Surrogate-model predictions

Q: What does surrogate r2SCAN+rVV10 give for Zr3Te(110) [I-4] grown on SiSe2(110) [Ibam] (remark: this method failed a lab check: work of separation)?
A: The work of separation per unit area is 2.51 J/m^2.

Task: estimate the surrogate r2SCAN+rVV10 result for ZrC(100) [Fm-3m] grown on RuGe(100) [P2_13] (remark: this method failed a lab check: work of separation).
Answer: work of separation per unit area 3.19 J/m^2

Task: estimate the surrogate r2SCAN+rVV10 result for Pm-3m YB6(111) on Pm-3m Pd3Sn(111).
Answer: work of separation per unit area 2.84 J/m^2

Task: estimate the surrogate r2SCAN+rVV10 result for CaCN2(01-12) [R-3m] grown on InGaSb2(112) [P-4m2] [zincblende (110)].
Answer: work of separation per unit area 0.34 J/m^2

Q: What does surrogate r2SCAN+rVV10 give for Ir(111) [Fm-3m] grown on YPd3(110) [Pm-3m]?
A: The work of separation per unit area is 3.65 J/m^2.

Task: estimate the surrogate r2SCAN+rVV10 result for CsPbF3(110) [Pm-3m] grown on AgCl(110) [Fm-3m].
Answer: work of separation per unit area 0.46 J/m^2

Q: What does surrogate r2SCAN+rVV10 give for Pb(001) on Sr2TiO4(001) (K2NiF4 structure) (remark: this method failed a lab check: a work of adhesion's change between two substrates)?
A: The interface separation energy is 0.45 J/m^2.

Q: What does surrogate r2SCAN+rVV10 give for CoSi2(110) [Fm-3m] grown on TiSi(001) [Pnma]?
A: The work of separation per unit area is 2.79 J/m^2.

Q: What does surrogate r2SCAN+rVV10 give for TaN(100) [Fm-3m] grown on YAg(111) [Pm-3m]?
A: The work of separation per unit area is 1.91 J/m^2.

Task: estimate the surrogate r2SCAN+rVV10 result for SrPd2(110) [Fd-3m] grown on CrSi2(10-10) [P6_222] (remark: this method failed a lab check: work of separation).
Answer: work of separation per unit area 3.16 J/m^2

Task: estimate the surrogate r2SCAN+rVV10 result for Ti3InN(110) [Pm-3m] grown on BaSnO3(100) [Pm-3m] (remark: this method failed a lab check: work of separation).
Answer: work of separation per unit area 3.7 J/m^2

Task: estimate the surrogate r2SCAN+rVV10 result for AuSn4(010) [Ccce] grown on ZrIr3(100) [Pm-3m].
Answer: work of separation per unit area 3.5 J/m^2

Task: estimate the surrogate r2SCAN+rVV10 result for In(110) [I4/mmm] grown on Ti3B4(001) [Immm].
Answer: work of separation per unit area 2.12 J/m^2

Q: What does surrogate r2SCAN+rVV10 give for Tl(0001) bonded to YVO4(100) (remark: this method failed a lab check: a work of adhesion's change between two substrates)?
A: The interface separation energy is 0.47 J/m^2.

Q: What does surrogate r2SCAN+rVV10 give for P4/mbm Mo3B2(100) on P63/m Nb3S4(10-10)?
A: The work of separation per unit area is 2.29 J/m^2.

Task: estimate the surrogate r2SCAN+rVV10 result for Pd3Te2(110) [Cmcm] grown on Co2MnSi(111) [Fm-3m].
Answer: work of separation per unit area 3.18 J/m^2

Q: What does surrogate r2SCAN+rVV10 give for Pd7Se4(010) [P2_12_12] grown on MnAl(001) [P4/mmm]?
A: The work of separation per unit area is 3.22 J/m^2.

Task: estimate the surrogate r2SCAN+rVV10 result for Pt3Sn(111) on ZrC(001) (rock salt structure) (remark: this method has passed no lab check, and failed one on pairs that react).
Answer: interface separation energy 2.59 J/m^2

Task: estimate the surrogate r2SCAN+rVV10 result for In(101) on Ta2Si(101) (CuAl2 structure) (remark: this method has passed no lab check, and failed one on pairs that react).
Answer: interface separation energy 2.25 J/m^2

Task: estimate the surrogate r2SCAN+rVV10 result for Ru(0001) bonded to YTaO4(010) (remark: this method failed a lab check: a work of adhesion's change between two substrates).
Answer: interface separation energy 1 J/m^2

Task: estimate the surrogate r2SCAN+rVV10 result for Cu(111) bonded to TaSi2(11−21) (remark: this method has passed no lab check, and failed one on pairs that react).
Answer: interface separation energy 3.44 J/m^2

Q: What does surrogate r2SCAN+rVV10 give for Fm-3m Au(110) on C2/m As2Te3(100) (remark: this method failed a lab check: work of separation)?
A: The work of separation per unit area is 0.85 J/m^2.

Q: What does surrogate r2SCAN+rVV10 give for Pnma Cs2S(101) on Pmc21 AlInN2(010) [wurtzite (10-10)]?
A: The work of separation per unit area is 0.83 J/m^2.

Task: estimate the surrogate r2SCAN+rVV10 result for Cd(0001) [P6_3/mmc] grown on YCuO2(10-10) [P6_3/mmc] (remark: this method failed a lab check: work of separation).
Answer: work of separation per unit area 0.67 J/m^2

Task: estimate the surrogate r2SCAN+rVV10 result for PrScO3(100) [Pnma] grown on KPrTe2(10-14) [R-3m].
Answer: work of separation per unit area 0.71 J/m^2

Q: What does surrogate r2SCAN+rVV10 give for LiPd(10-10) [P-6m2] grown on RbTbSe2(10-11) [R-3m] (remark: this method failed a lab check: work of separation)?
A: The work of separation per unit area is 1.03 J/m^2.

Task: estimate the surrogate r2SCAN+rVV10 result for Nb3B2(100) [P4/mbm] grown on ZrAl3(101) [I4/mmm].
Answer: work of separation per unit area 3.87 J/m^2

Q: What does surrogate r2SCAN+rVV10 give for Tb(10-11) [P6_3/mmc] grown on NdSe2(100) [P2_1/c] (remark: this method failed a lab check: work of separation)?
A: The work of separation per unit area is 2.08 J/m^2.

Task: estimate the surrogate r2SCAN+rVV10 result for ScRh3(110) [Pm-3m] grown on V2MoO8(010) [Cmm2] (remark: this method failed a lab check: work of separation).
Answer: work of separation per unit area 2.94 J/m^2

Q: What does surrogate r2SCAN+rVV10 give for ZnGeP2(110) [I-42d] grown on GdAlO3(100) [Pnma]?
A: The work of separation per unit area is 1.47 J/m^2.

Q: What does surrogate r2SCAN+rVV10 give for Hf3AlN(001) [Cmcm] grown on LaRhO3(001) [Pnma] (remark: this method failed a lab check: work of separation)?
A: The work of separation per unit area is 4.53 J/m^2.

Q: What does surrogate r2SCAN+rVV10 give for Sn(110) [I4_1/amd] grown on Ni3Se2(10-11) [R32]?
A: The work of separation per unit area is 1.21 J/m^2.